# ML estimates (not calculations)

Calculations on Ir(001) on LiTaO3(10−10) (lithium niobate structure) with ML-r²SCAN+rVV10 (remark: this method failed a lab check) yield a separation work of 1.53 J/m^2. Calculations on TiN(001) bonded to PbO(001) with ML-r²SCAN+rVV10 (remark: this method failed a lab check) yield a separation work of 0.41 J/m^2. With ML-r²SCAN+rVV10, we obtain for AgMg(110) bonded to TeO$_{2}$(101) (remark: this method failed a lab check) a separation work of 1.59 J/m^2. Calculations on Au(001) bonded to LaPO$_{4}$(010) with ML-r²SCAN+rVV10 (remark: this method failed a lab check) yield a separation work of 0.53 J/m^2. Calculations on Pt(111) on YAlO3(100) (orthorhombic perovskite structure) with ML-r²SCAN+rVV10 (remark: this method failed a lab check) yield a separation work of 1.41 J/m^2. Calculations on Bi(0001) bonded to MoB$_{2}$(10$\bar{1}$4) with ML-r²SCAN+rVV10 (remark: this method failed a lab check) yield a separation work of 1.16 J/m^2. With ML-r²SCAN+rVV10, we obtain for Tl(0001) bonded to WSi-terminated W$_{5}$Si$_{3}$(110) (remark: this method failed a lab check) a separation work of 1.87 J/m^2. With ML-r²SCAN+rVV10, we obtain for NiAl(110) bonded to BeAl$_{2}$O$_{4}$(101) (remark: this method failed a lab check) a separation work of 1.29 J/m^2. With ML-r²SCAN+rVV10, we obtain for Rh(111) bonded to Mo$_{2}$C(110) (remark: this method failed a lab check) a separation work of 4.69 J/m^2. Calculations on Pb(001) bonded to Al-terminated Ti$_{3}$AlC$_{2}$(0001) with ML-r²SCAN+rVV10 (remark: this method failed a lab check) yield a separation work of 1.21 J/m^2. With ML-r²SCAN+rVV10, we obtain for RuAl(110) on Ti2N(111) (anti-rutile structure) (remark: this method failed a lab check) a separation work of 3.58 J/m^2. With ML-r²SCAN+rVV10, we obtain for Fe(110) bonded to LaPO$_{4}$(001) (remark: this method failed a lab check) a separation work of 1.05 J/m^2.